BaTlTeF (P6322); ML-r²SCAN and r²SCAN+rVV10; static k value: 18
Cu$_{2}$MgSiSeS$_{3}$ (Pmn2$_{1}$, orthorhombic); ML-r²SCAN and PBEsol+U; static k value: 9
Ca3Mg2V3O12 (I41/acd); ML-r²SCAN+U, with HSE06's ε∞; static k value: 12
Cs$_{5}$GeAs$_{3}$ (Pnma, orthorhombic); ML-r²SCAN+rVV10; static k value: 11
RuGe$_{4}$As$_{4}$ (P1, triclinic); ML-DFT-r2SCAN; static k value: 21
AgPtAsS$_{2}$ (Cmc2$_{1}$, orthorhombic); ML-DFT-r2SCAN; static k value: 19
Ba2LuHfHO5 (Pmc21); ML-r²SCAN and HSE06; static k value: 23
AuCrS2 (R-3m); ML-r²SCAN and PBEsol+U; static k value: 12
CuZnVO$_{4}$ (I$\bar{4}$, tetragonal); ML-r²SCAN+U and HSE06; static k value: 10
ordered ZnSiSb$_{1.5}$P$_{0.5}$ (C2, monoclinic); ML-DFT-r2SCAN; static k value: 15
CuAsO$_{2}$ (C2, monoclinic); ML-DFT-r2SCAN; static k value: 8
Mg2TeSe2O2 (P63mc); ML-r²SCAN and r²SCAN+rVV10; static k value: 22
lithium gallium diselenide (Pna2$_{1}$, orthorhombic); ML-r²SCAN0; static k value: 7
ordered KTa$_{0.125}$Nb$_{0.875}$O$_{3}$ (R3, rhombohedral); ML-DFT-r2SCAN; static k value: 41
LuHfTaSe$_{6}$ (P2$_{1}$2$_{1}$2$_{1}$, orthorhombic); ML-DFT-HSE06; static k value: 27
TiCrNbO6 (P42nm); ML-r²SCAN+U and HSE06; static k value: 51
La$_{2}$Tb$_{2}$Au$_{2}$O$_{7}$ (P2/c, monoclinic); ML-DFT-r2SCAN; static k value: 17
K$_{2}$LiTi$_{5}$Cl$_{14}$ (P2$_{1}$, monoclinic); ML-r²SCAN+rVV10 and PBEsol+U; static k value: 9
ordered Mg$_{0.75}$Cd$_{0.25}$B$_{2}$O$_{4}$ (P2$_{1}$, monoclinic); ML-DFT-r2SCAN; static k value: 8
Lu$_{2}$Zn$_{8}$PbO$_{20}$ (R$\bar{3}$m, rhombohedral); ML-DFT-r2SCAN; static k value: 15
YMgB$_{5}$O$_{10}$ (P2$_{1}$/c, monoclinic); ML-DFT-r2SCAN; static k value: 8
Sb$_{2}$TeSe$_{2}$ (R3m, rhombohedral); ML-r²SCAN and r²SCAN+rVV10; static k value: 155
MgB2C2 (Imma); ML-DFT-r2SCAN; static k value: 14
ordered ZnTe$_{0.2}$Se$_{0.8}$ (P2$_{1}$, monoclinic); ML-r²SCAN and r²SCAN+rVV10; static k value: 10